Calculated results with some random noise added

formula; symmetry; case; method; binding energy for Ge_Zr(-2) + N_O(-1) → Ge_Zr–N_O(-3) [eV]
monoclinic ZrO2; P21/c; Ge on Zr's site next to N on O's site; approximate HSE06; -0.92